Formula	Space group	Case	Theory	Remark	Ionization potential [eV]
CaV3O7	Pnma	(101) surface, from the bulk band edges	ML-r²SCAN+U	-	5.70
DyGaCuSi4O12	P-1	(010) slab, from the bulk band edges	ML-DFT-r2SCAN	4f levels left out	7.32
AlNbO4	Pbcn	(001) slab, from the bulk band edges	ML-DFT-HSE06	-	8.87
Bi2OSe2	Cmc21	(010) surface, from the bulk band edges	ML-DFT-r2SCAN	-	5.35